Surrogate-model predictions

crystal	method	remark	interface separation energy [J m⁻²]
P63/mmc Zr(10-10) on I4/m Nb5Se4(100)	ML-estimated r2SCAN+rVV10	-	2.05
Fm-3m Al(110) on I4/mcm CuAl2(101)	ML-estimated r2SCAN+rVV10	-	1.91
Mo2GaC(0001)/SnO(001) interface	ML-estimated r2SCAN+rVV10	this method failed a lab check: work of separation	2.06
NbTe4(100)/Na2O(110) interface	ML-estimated r2SCAN+rVV10	this method failed a lab check: work of separation	0.55